Surrogate-model predictions

Calculations on the Sr-on-Ga substitution immediately neighbouring a single Cu atom replacing Ga in beta-Ga2O3 (C2/m) with ML-predicted HSE06 yield a binding energy (positive if they attract) (between neutral defects) of 0.74 eV.
Calculations on Cl on O's site next to Ge on Al's site in alpha-Al2O3 (R-3c) with ML-estimated HSE06 yield a binding energy for E_F pinned at mid-gap of -0.36 eV.
Calculations on the B_Hf-Sc_Hf complex in polar orthorhombic HfO2 with ML-predicted HSE06 yield an energy lowering upon pairing, B_Hf(-2) + Sc_Hf(-1) → B_Hf–Sc_Hf(-3) of -0.11 eV.
Calculations on a complex of Ag occupying one Zr site and a single Sc atom replacing Zr at nearest-neighbour separation in monoclinic ZrO2 with estimated HSE06 yield an energy lowering upon pairing, Ag_Zr(-2) + Sc_Zr(-1) → Ag_Zr–Sc_Zr(-3) of -0.15 eV.
Calculations on the Cu_i-F_i pair in alpha-quartz SiO2 (P3221) with ML-predicted HSE06 yield a pair binding energy (Cu_i(+1) + F_i(0) → Cu_i–F_i(+1)) of 1.93 eV.
With surrogate HSE06, we obtain for the Cr_i defect with one Fe atom in an interstitial position as its nearest neighbour in wurtzite GaN (P63mc) a charge-neutral pair binding energy of 0.77 eV.